Estimates, from a fitted model

For each compound: ML-estimated static dielectric constant; ML-estimated atomic volume [Å³]; ML-estimated characteristic Debye temperature [K]; ML-estimated modulus of rigidity [GPa]
Nb2Y2SrO9 | 26, 13.14, 483, 69
VBiSe2S8 | 12, 24.4, 186, 10.5
Hg3PClSe4 | 19, 26.4, 141, 12.8
Zn2Ho2CaP6O17 | 7.8, 13.40, 422, 37.7
Cd0.99Zn0.01Te | 10, 33.1, 160, 14.2
PH7C4S8 | 4.9, 15.48, 221, 5.1
SnYPO6 | 11, 12.28, 513, 66
NbLaNi2O6 (I4/m) | 21, 11.57, 462, 71
CdRb2I4 | 6.1, 45.6, 98.5, 4.80
GaTiTaO6 (P4_2/mnm) | 40, 10.73, 591, 105
SrGe0.5Mn0.5O3 | 21, 11.51, 504, 81
ZnV2S6 (C2/m) | 23, 18.29, 294, 23.0
VTiSmS6 | 32, 20.2, 301, 26.8
TbFe3(BS3)4 (R32) | 11, 17.67, 339, 26.7
Sm2Ge2O7 | 12, 13.20, 439, 57
BaSiZrO5 | 15, 14.34, 450, 55